## cubic SrF2(110) on a cubic CuCl(110) substrate
ML-r2SCAN+rVV10 results
remark: this method failed a lab check
ideal work of separation (W_sep): 0.49 J/m^2

## cubic LiI(100) on a tetragonal ZnP2(001) substrate
ML-r2SCAN+rVV10 results
remark: this method failed a lab check
ideal work of separation (W_sep): 0.40 J/m^2

## orthorhombic Hf3AlN(010) on a tetragonal ZnGeAs2(110) substrate
ML-r2SCAN+rVV10 results
remark: this method failed a lab check
ideal work of separation (W_sep): 3.27 J/m^2

## hexagonal YB2(10-11) on a TiSi2(010) [Cmcm] substrate
ML-r2SCAN+rVV10 results
remark: this method failed a lab check
ideal work of separation (W_sep): 3.02 J/m^2

## P21/c La2SiO5(10-1) on Fm-3m NiO(100)
ML-r2SCAN+rVV10 results
remark: this method failed a lab check
ideal work of separation (W_sep): 0.99 J/m^2

## fluorite-type PrH2(110) on a hexagonal AlN(10-10) substrate
ML-r2SCAN+rVV10 results
remark: this method failed a lab check
ideal work of separation (W_sep): 1.61 J/m^2

## orthorhombic GeS(100) on a trigonal MgI2(0001) substrate
ML-r2SCAN+rVV10 results
remark: this method failed a lab check
ideal work of separation (W_sep): 0.23 J/m^2

## fcc Cu(100) on a hexagonal Si3N4(10-10) substrate
ML-r2SCAN+rVV10 results
remark: this method failed a lab check
ideal work of separation (W_sep): 2.25 J/m^2

## R3m Ga3PO7(11-20) on Fm-3m BaSe(100)
ML-r2SCAN+rVV10 results
remark: this method failed a lab check
ideal work of separation (W_sep): 1.38 J/m^2

## hexagonal Ti(0001) on a hexagonal Nb5N6(10-10) substrate
ML-r2SCAN+rVV10 results
remark: this method failed a lab check
ideal work of separation (W_sep): 5.15 J/m^2

## P-3m1 CaCd2P2(10-11) on Cmcm BaZnOS(010)
ML-r2SCAN+rVV10 results
remark: this method failed a lab check
ideal work of separation (W_sep): 0.49 J/m^2

## β-Ta2N(11-2-1) on a cubic Si(100) substrate, coincidence cell 3
ML-r2SCAN+rVV10 results
remark: this method failed a lab check
ideal work of separation (W_sep): 3.10 J/m^2

## α-SnWO4(010) on a tetragonal ZnGeP2(100) substrate
ML-r2SCAN+rVV10 results
remark: this method failed a lab check
ideal work of separation (W_sep): 0.51 J/m^2

## tetragonal BaS3(101) on a FeB-type ZrGe(001) substrate
ML-r2SCAN+rVV10 results
remark: this method failed a lab check
ideal work of separation (W_sep): 1.60 J/m^2

## monoclinic Pd5B2(100) on a tetragonal Bi2O2Se(103) substrate
ML-r2SCAN+rVV10 results
remark: this method failed a lab check
ideal work of separation (W_sep): 1.65 J/m^2

## monoclinic Co2Al9(001) on an orthorhombic PbZrO3(001) substrate
ML-r2SCAN+rVV10 results
remark: this method failed a lab check
ideal work of separation (W_sep): 1.90 J/m^2